compound, space group, method, ionic dielectric constant
PoOF2, P2_1, ML-DFT-r2SCAN, 15.7
MgNiAs2O7, C2, ML-PBEsol+U, 6.0
Sr6Sn3Te6Se4S2, C2, ML-r2SCAN and r2SCAN+rVV10, 7.0
silicon ditelluride (SiTe2), P2_1/c, ML-r2SCAN and r2SCAN+rVV10, 1.21
SrYAgTe2S, Cmcm, ML-r2SCAN and r2SCAN+rVV10, 8.2
CsLa2(N3)5, P2/c, ML-DFT-r2SCAN, 4.9
BaHgB2O5, P21/c, ML-DFT-r2SCAN, 5.8
LiNd(SO4)2, P-1, ML-DFT-r2SCAN, 5.4
(Li3O)2ZrF6, C2/c, ML-r2SCAN and r2SCAN+rVV10, 7.1
Rb2CoF6, Fm-3m, ML-r2SCAN+U and HSE06, 2.27
CaAgRhF6, P4_2nm, ML-DFT-r2SCAN, 3.16
Li3Y2N3, P6_3mc, ML-DFT-r2SCAN, 19.7
barium carbonate (BaCO3), Pnma, ML-DFT-r2SCAN, 4.8
Zn2Mn(SO4)2, P2_1/c, ML-r2SCAN+U and HSE06, 5.3
Cs6MgTe4, P6_3mc, ML-r2SCAN and r2SCAN+rVV10, 3.10
Sr5Te3O14, Cmce, ML-DFT-r2SCAN, 16.0